Estimated by a model fitted to DFT

tetragonal Zr5Te4(110) on cubic Ca(110) by ML-estimated r2SCAN+rVV10 => work of separation 1.06 J/m²
Pnma CoB(001) on I4/m Ga2Te5(100) by ML-estimated r2SCAN+rVV10 (remark: this method failed a lab check: work of separation) => work of separation 2.34 J/m²
tetragonal Zr3Si(100) on cubic GaP(100) by ML-estimated r2SCAN+rVV10 (remark: this method failed a lab check: work of separation) => work of separation 3.78 J/m²
P-421c Pd4Se(001) on I41/a CaMoO4(001) by ML-estimated r2SCAN+rVV10 (remark: this method failed a lab check: work of separation) => work of separation 1.06 J/m²
hexagonal MgB2(0001) on antiperovskite K3OI(110) by ML-estimated r2SCAN+rVV10 (remark: this method failed a lab check: work of separation) => work of separation 0.69 J/m²
cubic Cu3Au(100) on cation-ordered rock-salt Li3NbO4(100) by ML-estimated r2SCAN+rVV10 (remark: this method failed a lab check: work of separation) => work of separation 0.79 J/m²
α-Pa(110) on tetragonal TaO2(110) by ML-estimated r2SCAN+rVV10 => work of separation 3.36 J/m²
rhombohedral CsICl2(01-12) on trigonal HfS2(0001) by ML-estimated r2SCAN+rVV10 => work of separation 0.16 J/m²
cubic LaZn(111) on bcc Nb(110) by ML-estimated r2SCAN+rVV10 => work of separation 2.65 J/m²
orthorhombic Fe3Al2Si4(010) on orthorhombic NiGe(001) by ML-estimated r2SCAN+rVV10 => work of separation 2.97 J/m²
tetragonal GeO2(100) on orthorhombic BaTiO3(100) by ML-estimated r2SCAN+rVV10 => work of separation 1.03 J/m²
cubic La(100) on cubic AlP(100) by ML-estimated r2SCAN+rVV10 (remark: this method failed a lab check: work of separation) => work of separation 2.58 J/m²
hexagonal AuSn(0001) on fcc Co(100) by ML-estimated r2SCAN+rVV10 => work of separation 2.82 J/m²
cubic YN(100) on cubic SrTiO3(100) by ML-estimated r2SCAN+rVV10 => work of separation 1.43 J/m²
hexagonal AuSn(0001) on tetragonal TiGa3(112) by ML-estimated r2SCAN+rVV10 => work of separation 2.1 J/m²
Pm-3m SrMg(100) on I4/mmm MoSi2(101) by ML-estimated r2SCAN+rVV10 => work of separation 2.55 J/m²
TiSi2(111) (Fddd) on tetragonal CuAl2(101) by ML-estimated r2SCAN+rVV10 => work of separation 2.66 J/m²
spinel Mg2GeO4(111) on orthorhombic Ag2SeO4(001) by ML-estimated r2SCAN+rVV10 => work of separation 1.92 J/m²
tetragonal Zr3Te(110) on hexagonal Sc5Si3(10-10) by ML-estimated r2SCAN+rVV10 => work of separation 3.3 J/m²
trigonal ZrS2(0001) on orthorhombic AlInN2(110) [wurtzite (10-10)] by ML-estimated r2SCAN+rVV10 => work of separation 0.58 J/m²
monoclinic CoGe(001) on rhombohedral Ti8C5(01-15) by ML-estimated r2SCAN+rVV10 => work of separation 3.61 J/m²
rhombohedral Cs2O(0001) on tetragonal Bi2O2Se(101) by ML-estimated r2SCAN+rVV10 => work of separation 0.37 J/m²
hexagonal Ni3N(0001) on hexagonal TiB2(10-11) by ML-estimated r2SCAN+rVV10 => work of separation 4.54 J/m²
orthorhombic TiSi(110) on SiO2(001) (I-42d) by ML-estimated r2SCAN+rVV10 (remark: this method failed a lab check: work of separation) => work of separation 2.14 J/m²
CsCl-type PrCd(100) on cubic CaSe(100) by ML-estimated r2SCAN+rVV10 (remark: this method failed a lab check: work of separation) => work of separation 0.75 J/m²
I4/mmm Mn2Au(001) on I4/mcm TiSb2(112) by ML-estimated r2SCAN+rVV10 => work of separation 2.51 J/m²
tetragonal ZrS(001) on cubic YZn(100) by ML-estimated r2SCAN+rVV10 => work of separation 2.02 J/m²
rhombohedral CuAlO2(01-12) on orthorhombic SrHfO3(001) by ML-estimated r2SCAN+rVV10 => work of separation 1.65 J/m²
anti-bixbyite Mg3P2(110) on tetragonal Bi2O2Se(103) by ML-estimated r2SCAN+rVV10 => work of separation 1.38 J/m²
A15 Nb3Te(111) on cubic DyH2(111) by ML-estimated r2SCAN+rVV10 => work of separation 2.23 J/m²
ZrSi2-type HfGe2(010) on cubic SrTiO3(100) by ML-estimated r2SCAN+rVV10 (remark: this method failed a lab check: work of separation) => work of separation 2.44 J/m²
L12 ScRh3(100) on cubic BaSnO3(100) by ML-estimated r2SCAN+rVV10 (remark: this method failed a lab check: work of separation) => work of separation 2.48 J/m²